Machine-learning estimates, not calculations

According to estimated r²SCAN+rVV10, an Ag(100) (Fm-3m)/LaCuOSe(102) (P4/nmm) junction (remark: this method failed a lab check: work of separation) has an interface separation energy of 1 J/m^2.
According to estimated r²SCAN+rVV10, Pmmn Cu3Al(021) on Pnma PdGe(101) has an interface separation energy of 2.71 J/m^2.